Surrogate-model predictions

{"compound": "baddeleyite-type HfO2", "system": "Li–Zr defect pair (Li_Hf–Zr_Hf)", "method": "ML-HSE", "remark": "shallow levels aren't counted", "(0/−) thermodynamic transition level above the valence band edge [eV]": 1.12}
{"compound": "2H-MoS2", "system": "Ba–P defect pair (Ba_Mo–P_S)", "method": "ML-HSE", "pair binding energy for Ba_Mo^- + P_S^- -> (Ba_Mo-P_S)^2- (positive if bound) [eV]": -0.03}
{"compound": "rutile SnO2", "space_group": "P42/mnm", "system": "Nb on Sn's site next to Re on Sn's site", "method": "ML-predicted HSE", "pair binding energy for Nb_Sn^+ + Re_Sn^+ -> (Nb_Sn-Re_Sn)^2+ (positive if bound) [eV]": -0.14}
{"compound": "tetragonal ZrO2", "system": "diffusion of interstitial Cr, +2 charge state", "method": "ML-estimated r²SCAN", "migration barrier [eV]": 2.29}
{"compound": "β-Si3N4", "space_group": "P63/m", "system": "Li on Si's site next to Re on Si's site", "method": "ML-estimated HSE", "pair binding energy for Li_Si^- + Re_Si^+ -> (Li_Si-Re_Si)^0 (positive if bound) [eV]": 1.96}
{"compound": "fluorite-type NiSi2", "system": "diffusion of Ni-site Ag via Ni vacancies", "method": "ML-predicted r²SCAN", "migration barrier [eV]": 3.57}
{"compound": "fcc Cu", "system": "diffusion of Cu-site Li via Cu vacancies", "method": "ML-r²SCAN", "migration barrier [eV]": 0.67}
{"compound": "4H-SiC", "space_group": "P63mc", "system": "K on C's site next to Ti on Si's site", "method": "ML-estimated HSE", "pair binding energy for E_F = E_v + E_g/2 (positive if bound) [eV]": 1.39}
{"compound": "ceria (CeO2)", "space_group": "Fm-3m", "system": "Ge on Ce's site next to I on O's site", "method": "estimated HSE", "remark": "shallow levels aren't counted", "(7+/5+) thermodynamic transition level above the valence band edge [eV]": 0.16}
{"compound": "diamond cubic Si", "system": "Se–Cu defect pair (Se_Si–Cu_i)", "method": "estimated HSE", "pair binding energy for Se_Si^+ + Cu_i^+ -> (Se_Si-Cu_i)^2+ (positive if bound) [eV]": -0.14}
{"compound": "monoclinic Ga1 In1 O4 Zn1", "space_group": "P2/m", "system": "Zn-site B next to the O self-interstitial, ordered alloy structure", "method": "surrogate HSE", "pair binding energy for neutral defects (positive if bound) [eV]": 0.91}
{"compound": "hexagonal GeO2", "system": "S–Co defect pair (S_O–Co_i)", "method": "ML-estimated HSE", "pair binding energy for S_O^0 + Co_i^+ -> (S_O-Co_i)^+ (positive if bound) [eV]": 0.2}
{"compound": "fluorite CaF2", "system": "Y–Na defect pair (Y_Ca–Na_i)", "method": "ML-estimated HSE", "remark": "shallow levels aren't counted", "(2+/0) thermodynamic transition level below the conduction band edge [eV]": 1.38}
{"compound": "AlN", "space_group": "P63mc", "system": "Sb migration by the interstitial mechanism, wurtzite, charge +1", "method": "ML-r²SCAN", "migration barrier [eV]": 1.19}
{"compound": "tetragonal SrTiO3", "space_group": "No. 140", "system": "Fe–Ge defect pair (Fe_Ti–Ge_Sr)", "method": "ML-HSE", "pair binding energy for Fe_Ti^+ + Ge_Sr^2+ + h⁺ -> (Fe_Ti-Ge_Sr)^4+ (positive if bound) [eV]": 0.09}
{"compound": "β-Ga2O3", "space_group": "C2/m", "system": "P on Ga's site next to Sc on Ga's site", "method": "ML-estimated HSE", "remark": "shallow levels aren't counted", "(2+/0) thermodynamic transition level above the valence band edge [eV]": 3.65}
{"compound": "diamond-cubic Ge", "space_group": "No. 227", "system": "C–Pt defect pair (C_Ge–Pt_Ge)", "method": "surrogate HSE", "pair binding energy for C_Ge^0 + Pt_Ge^0 -> (C_Ge-Pt_Ge)^0 (positive if bound) [eV]": 0.45}
{"compound": "orthorhombic YF3", "system": "diffusion of interstitial N, -1 charge state", "method": "ML-predicted r²SCAN", "migration barrier [eV]": 0.8}
{"compound": "wurtzite GaN", "system": "C–Li defect pair (C_Ga–Li_i)", "method": "estimated HSE", "pair binding energy for E_F = E_v + E_g/2 (positive if bound) [eV]": 0.32}
{"compound": "rock-salt MgO", "system": "diffusion of interstitial Na, +1 charge state", "method": "ML-r²SCAN", "migration barrier [eV]": 1.18}
{"compound": "zinc-blende GaSb", "system": "diffusion of interstitial La, +1 charge state", "method": "surrogate r²SCAN", "migration barrier [eV]": 1.29}
{"compound": "C-type Sc2O3", "system": "Ge–Si defect pair (Ge_Sc–Si_O)", "method": "ML-predicted HSE", "remark": "shallow levels aren't counted", "(5+/3+) thermodynamic transition level above the valence band edge [eV]": 2.26}
{"compound": "WSe2", "space_group": "P63/mmc", "system": "S migration by the interstitial mechanism, bulk 2H, charge 0", "method": "ML-estimated HSE", "migration barrier [eV]": 1.04}
{"compound": "α-quartz SiO2", "system": "Ge–Cu defect pair (Ge_Si–Cu_i)", "method": "estimated HSE", "pair binding energy for Ge_Si^0 + Cu_i^+ -> (Ge_Si-Cu_i)^+ (positive if bound) [eV]": 0.1}